Estimates, from a fitted model

# ML-estimated band gap [electron volts]; ML-estimated thermal conductivity [W/(m K)]; ML-estimated heat of formation [eV/atom]; ML-estimated static dielectric constant
Ga1.52Cu0.48Se2.5 (gallium copper selenide) = 1.72 3.31 -0.68 10.5
CoSi2.3Cu0.7P3 (P2_1, No. 4) = 1.07 6.6 -0.37 19.6
Ba11ZrFe6Br6O19 = 2.32 2.53 -2.6 14.0
MnLu2Ge2O7 = 3.53 3.74 -2.8 11.3
Pr2Tc4S11 (praseodymium technetium sulfide) = 0.70 2.38 -1.1 21.3
Ca2ZnO2Br2 = 4.49 2.43 -2.5 9.8
Ba2Ag0.97Au0.03Si3 = 0.16 1.44 -0.53 22.3
TmGa5NiHg2Te12 = 0.77 0.68 -0.49 18.9
TeP2Se5 = 1.76 1.54 -0.09 10.4
MgZrCrPO7 = 3.22 3.39 -3.0 10.1
N0.9C0.1 = 5.30 2.84 0.72 3.62
CdCl1.94Br0.06 = 5.85 1.59 -1.3 8.0
Sn0.1Ti2.9O5 (tin titanium oxide) = 0.51 2.79 -3.2 30.3
Cd0.1Fe0.9Cl2 (cadmium iron chloride) = 3.67 2.03 -1.2 5.6
Cs0.02K1.98VAgS4 = 1.85 0.93 -1.0 8.6
Zn0.99TeCd0.01 (F-43m, No. 216) = 2.27 9.3 -0.60 10.0
RbPb2I5 (rubidium lead iodide) = 2.47 0.334 -0.9 19.2
K2Gd2Sb2O9 = 4.00 2.70 -2.6 12.7
Tb1.5Sm1.5BCrO9 = 2.63 1.98 -3.2 13.5
Mg5Au3O9F = 2.49 3.77 -1.9 9.2
In2Fe0.68Zn0.32S4 (indium iron zinc sulfide) = 1.60 1.94 -0.72 13.0
Cs4Zr5O12 (cesium zirconium oxide) = 4.90 2.13 -3.3 19.8
K6Ta2.97Nb1.03S22 (potassium tantalum niobium sulfide) = 1.94 1.00 -1.0 9.4
ZrMn2O4 (zirconium manganese oxide) = 3.35 3.28 -2.8 16.6